Estimates, from a fitted model

# ML-estimated energy gap [eV]; ML-estimated heat conductivity [W m⁻¹ K⁻¹]
BaErZnS3 = 2.84 1.18
Ga₄O₃P₄ = 1.67 6.5
MgGd₁.₈Sc₀.₂S₄ = 2.94 1.86
Nd₄Si₀.₁Ge₂.₉S₁₂ = 2.61 1.12
Cs₂Hg₃Ge₂S₇.₉O₀.₁ = 2.73 0.431
Rh₂NiO₄ = 1.78 7.5
MgAg₀.₀₂Cu₁.₉₈SnS₄ = 1.63 2.82
Dy₂Cs₂Sb₂Se₉ = 1.49 0.57
CeNa7Ge6In4Se23 = 2.14 0.82
Ag₂ZnGeS₄ = 2.54 0.74
Sb₂MnNiO₆ = 2.12 4.15
CsCr2BiO8 = 1.92 1.22
Tl₈Li₁₅N₂₅ = 1.73 3.73
Cd₂Y₂O₅ = 3.47 3.78
Ca₃Si₀.₂₉Ge₀.₇₁O = 0.82 1.37
Al₀.₉Ga₀.₁Bi₂S₄Cl = 1.56 0.66